Learned estimates of DFT results for possibly hypothetical materials.

With ML-r2SCAN, we obtain for a neutral vacancy on the B sublattice in Si₂B₂O₇ [C2/m] (B-rich) a ΔEf of 10.10 eV.

Calculations on H₁₈C₁₃NO₅ [P1] (temperature: 300) with ML-r2SCAN yield a r2SCAN-BTE orientationally averaged lattice thermal conductivity at 300 K in the isotopically pure limit of 1.44 W/(m·K).

Calculations on melt-quenched amorphous Hf₂₉.₇Ta₅.₆O₄₇.₂N₁₇.₅ with ML-r2SCAN+rVV10 (remark: a learned potential made the glass) yield a formation energy relative to the pure elements of -3.06 eV/atom.

Calculations on the N_C + C_N antisite pair in C₁₉H₁₅NOS₂ [P2₁] (charge: 0) with ML-r2SCAN+rVV10 yield an antisite pair formation energy (nearby sites) of 0.19 eV.

With ML-r2SCAN+rVV10 with HSE06 band edges, we obtain for 1L-PtS₂ supported on Re(0001) (remark: this method failed a lab check) a Schottky barrier to the conduction band of 1.20 eV.

With ML-r2SCAN, we obtain for TaAg in contact with a-ZrO₂ (remark: a learned potential made the glass; this method failed a lab check) an effective gate work function φm,eff of 3.90 eV.

With ML-r2SCAN with HSE06 band edges, we obtain for Zn incorporated on the Sc sublattice in ScAsO₄ [I4₁/amd] (optimal growth conditions for forming the defect) (remark: further charges may be stable) a formation energy with the Fermi level at midgap of 0.85 eV.

With ML-r2SCAN, we obtain for Ca₂Mg₃Zn₄BIr₅ [C2/m] a compression modulus of 107 GPa.

With ML-r2SCAN+rVV10, we obtain for AgInBi [R-3m] a formation energy per atom of 0.05 eV/atom.

With ML-HSE06, we obtain for ZnB2O4 [R-3] an estimated energy band gap of 6.85 eV.

Calculations on the Ta₃Nb₂Si₄(010) surface [P2₁/c] with ML-r2SCAN yield a WF of 4.40 eV.

With an ML model of the study of adsorption in HSE06 (starting from r2SCAN+rVV10's structures), we obtain for the Sr₂Sc₂Te₅(105) surface [Immm] a hydrogen adsorption energy calculated with the HSE06 hybrid functional of 0.85 eV.

Calculations on RuO₂(110) on ZnSiN₂(010) with ML-r2SCAN+rVV10 with HSE06 band edges (remark: this method failed a lab check) yield a Schottky barrier to the conduction band of 3.22 eV.

With ML-r2SCAN, we obtain for largely disordered PbNi in contact with a-ZrO₂ (remark: a learned potential made the glass; this method failed a lab check) an effective gate work function φm,eff of 4.12 eV.

Calculations on Cs₂Sn₃TeO₇ [Pnma] with ML-r2SCAN yield a hole mass of 4.0 m_0.

With ML-r2SCAN+D3, we obtain for melt-quenched amorphous silicon-arsenic-tellurium-selenium (5 at.% Si, 23 at.% As, 29 at.% Te and 43 at.% Se) (remark: a learned potential made the glass) an estimated energy gap excluding band tails of 1.35 eV.

With ML-r2SCAN+rVV10, we obtain for amorphous Ga43Sn33In24 oxide (remark: a learned potential made the glass) a formation energy relative to the pure elements of -1.86 eV/atom.

Calculations on amorphous Ti0.8Al0.2O1.9 on SiGe3 with ML-r2SCAN with hybrid band edges (remark: a learned potential made the glass; this method failed a lab check) yield a conduction band discontinuity ΔEc (positive if higher in Ti₀.₈Al₀.₂O₁.₉) of 0.86 eV.

Calculations on Ac₂InGe₂ [P4/mbm] with ML-r2SCAN yield a rigidity modulus of 29.9 GPa.

With ML-HSE06, we obtain for a vacancy on the As sublattice in LaMgAgAs₂ [P3m1] (remark: further charges may be stable) a (0/+1) charge transition level above the VBM of 1.05 eV.

With ML-r2SCANh, we obtain for Li₄Mg₃O₅ [P2₁/c] an estimated energy band gap of 6.31 eV.

With ML-r2SCAN+rVV10, we obtain for CuAu(101) on Ti-ended Ti2AlN(0001) (211 MAX structure) (remark: this method failed a lab check) a W_sep of 4.30 J m-2.

Calculations on the (010) surface of VIr5 [Cmmm] with ML-r2SCAN yield a WF of 5.07 eV.

Calculations on RbOH·H₂O [Cmc2₁] with ML-r2SCAN yield a formation energy per atom of -1.28 eV/atom.

With ML-HSE06, we obtain for KIrS2 [P-3m1] an estimated energy band gap of 2.27 eV.

With ML-r2SCAN+rVV10, we obtain for a neutral vacancy on the S sublattice in Na₂In₂TeS₃ [C2] (S-rich) a ΔEf of 2.33 eV.

With ML-r2SCAN+rVV10, we obtain for melt-quenched amorphous Y-Si-La-O (cation ratio Y:Si:La = 68:19:13) (remark: a learned potential made the glass) a formation energy relative to the pure elements of -3.69 eV/atom.

With ML-r2SCAN, we obtain for NaCaP [P-42₁m] an electronic dielectric constant of 5.93.

With ML-r2SCAN, we obtain for a neutral Nb vacancy in Nb3Si [Pm-3n] (Nb-rich) a ΔEf of 2.03 eV.

With ML-DD-r2SCANH with spin-orbit coupling, we obtain for RbNbN₂ [Fd-3m] an estimated energy band gap of 2.88 eV.

With ML-HSE06+SOC, we obtain for In0.125Al0.875As0.5Sb0.5/AlAs0.6875Sb0.3125 on AlAs0.8125P0.1875(001) (remark: this method failed a lab check) a valence band discontinuity ΔEv (positive if higher in In₀.₁₂₅Al₀.₈₇₅As₀.₅Sb₀.₅) of 0.27 eV.

Calculations on Hg₄Ga₂Te₆ICl [P1] with ML-DD-r2SCANH with spin-orbit coupling yield an estimated energy band gap of 1.53 eV.